Learned estimates of DFT results for possibly hypothetical materials (not simulated directly).

According to ML-r2SCAN+rVV10 with HSE06 band edges, Sc$_{2}$O$_{3}$ (110) covered by Rh (111) has an E$_{c}$ − E$_{F}$ at the interface of 2.66 eV.